Surrogate-model predictions for materials that may not exist (not simulated directly)

Calculations on the (100) tetragonal Ra8Sb4H2O surface [I4/mmm] (from the bulk band edges) with ML-HSE yield a conduction band minimum below the vacuum level of 1.84 eV. With ML-r²SCAN, we obtain for the (20-1) facet of monoclinic calcium triphosphide (CaP3) [C2/m] (from the bulk band edges) a conduction band minimum below the vacuum level of 3.16 eV. With ML-HSE, we obtain for the (101) surface of KAgCl2 [P41212] (from the bulk band edges) a conduction band minimum below the vacuum level of 2.76 eV. Calculations on the (001) surface of PaBr4 [P1] (from the bulk band edges) with ML-r2SCAN+rVV10 yield a conduction band minimum below the vacuum level of 5.03 eV. Calculations on the (100) facet of monoclinic zirconium(IV) nitride (Zr3N4) [C2/m] (from the bulk band edges) with ML-HSE yield a conduction band minimum below the vacuum level of 2.83 eV. Calculations on the (130) facet of orthorhombic BiCd2O2(AsO4) [Cmc21] (from the bulk band edges) with ML-r²SCAN yield a conduction band minimum below the vacuum level of 3.56 eV. With ML-r2SCAN+U, we obtain for the (010) orthorhombic Sc3FeO6 surface [Cmc21] (from the bulk band edges) a conduction band minimum below the vacuum level of 4.37 eV. Calculations on the (001) orthorhombic Sr3BeO4 surface [Pmn21] (from the bulk band edges) with ML-HSE yield a conduction band minimum below the vacuum level of -0.09 eV.